At the ML-DFT (r2SCAN) level, PdSn on InAlAs2(001) shows an interface energy of 0.8 J/m².
According to ML-DFT (r2SCAN), a neutral K vacancy defect (Vac_K) in K₃NaMo₂O₈ in C2/c (K-rich) has a formation energy of 5.6 eV.
At the ML-r2SCAN+rVV10 with HSE06 band edges level, SnO monolayer in contact with Ti₃C₂Cl₂ (remark: this method failed a lab check) shows an electron barrier of 2.5 eV.
At the ML-r2SCAN with HSE06's shift level, amorphous N48Al41P11 oxide (remark: a learned potential made the glass; this method failed a lab check) shows a predicted Tauc gap of 4.7 eV.
According to ML-DFT (r2SCAN), the Ti₂InSb₃ (100) surface in P4̄m2 has an adsorption energy of F by r2SCAN of -1.9 eV.
According to ML-hybrid DFT (HSE06), PaY(TeO₃)₂ in Pnma has a predicted band gap of 2.0 eV.
According to ML-r2SCAN+rVV10, Re(0001) on Ta2Si(101) (CuAl2 structure) (remark: this method failed a lab check) has a work of separation of 5.0 J/m².
At the ML-DFT (r2SCAN) level, a-Sr₀.₄₄Si₀.₃₅Sc₀.₁₆Ti₀.₀₅O₁.₁₉N₀.₁₉₄ (remark: a learned potential made the glass) shows a predicted gap with tail states of 3.2 eV.
According to ML-RPBE, the Ba₂AlGe₃ (021) surface in Fmmm has an adsorption energy of H by RPBE of -0.2 eV.
At the ML-r2SCAN+rVV10 with HSE06 band edges level, an Y atom occupying a Sr lattice site (Y_Sr) in orthorhombic antiperovskite Sr₃SiO (remark: further charges may be stable) shows a transition level above valence band (+1/0) of 0.7 eV.
According to ML-r2SCAN+rVV10, RaAu₂O₄ in P1̄ has a bulk modulus of 78 GPa.
At the ML-r2SCAN+rVV10 level, the Sc₃ZrS (211) surface in Pm3̄m shows a surface energy of 1.4 J/m².